Estimates from a network trained on simulations.

With ML-DFT-r2SCAN, we obtain for RbLuF4 (space group P21/m) (remark: without LO-TO splitting) a top optical phonon of 476 cm⁻¹. With ML-r²SCAN with HSE06's shift, we obtain for non-crystalline 85.7CaO·9.1B₂O₃·5.1La₂O₃ (remark: a learned potential made the glass; this method failed a lab check) a predicted Tauc gap of 4.88 eV.